ML-DFT (PBEsol) predicts that the (111) face of CuTa11Si24 (C2, No. 5) has a specific surface energy of 2.16 J/m^2.